Task: estimate the ML-r²SCAN+rVV10 result for C24H16Cl4Cu2FeO8 [P-1, #2].
Answer: minimum lattice contribution to the thermal conductivity 0.86 W/m-K

Q: What does ML-r²SCAN+U give for CoNi2CF8 [I4/mcm, #140]?
A: The minimum lattice contribution to the thermal conductivity is 1.32 W/m-K.

Task: estimate the ML-r²SCAN result for Li3Sc5ZnSeS9 [F-43m].
Answer: minimum lattice contribution to the thermal conductivity 0.97 W/m-K

Q: What does ML-r²SCAN give for Mn3Co [Pmmm, #47] (remark: probably metallic, and in good metals electrons carry most of the heat)?
A: The minimum lattice contribution to the thermal conductivity is 1.14 W/m-K.

Q: What does ML-r²SCAN+U+rVV10 give for Sc(AsCl3)2(AsCl6)2 [P2_1/c, #14]?
A: The minimum lattice contribution to the thermal conductivity is 0.343 W/m-K.

Task: estimate the ML-r²SCAN result for Eu5(BS3)3Cl [C222_1, #20].
Answer: minimum lattice contribution to the thermal conductivity 0.573 W/m-K

Task: estimate the ML-r²SCAN result for Sc2W4O15 [P2_1/c, #14].
Answer: minimum lattice contribution to the thermal conductivity 0.751 W/m-K

Q: What does ML-r²SCAN give for MgAu5Pd [P4/mmm, #123] (remark: probably metallic, and in good metals electrons carry most of the heat)?
A: The minimum lattice contribution to the thermal conductivity is 0.513 W/m-K.